## Sc3S2 (P-3m1)
ML-r2SCAN+rVV10 results
shear modulus: 45.1 GPa

## LaGaCu2NiPd (P2/m)
ML-r2SCAN meta-GGA results
shear modulus: 42.7 GPa

## Ba3Au3Zn2 (Cmcm)
ML-r2SCAN meta-GGA results
shear modulus: 11.0 GPa

## La4N2F (P-3m1)
ML-r2SCAN meta-GGA results
shear modulus: 21.5 GPa

## LiMgCd3P3 (C2)
ML-r2SCAN meta-GGA results
shear modulus: 31.5 GPa

## Zr3Al3C (Cmcm)
ML-DFT (PBEsol) results
shear modulus: 80 GPa

## Mn2CrSbS6 (Imma)
ML-r2SCAN+rVV10 results
shear modulus: 29.8 GPa

## TiNbSbO3 (P-62m)
ML-r2SCAN meta-GGA results
shear modulus: 58 GPa